Estimated by a model fitted to DFT

sapphire (Al2O3), yttrium atom occupying an aluminum lattice site paired with a vanadium interstitial by estimated HSE → binding energy Eb (EF at midgap, > 0 is attractive) 0.24 eV